* CaGeP2O8 (C2/c): ML-r2SCAN (remark: without LO-TO splitting) ω_max(Γ) 1223 1/cm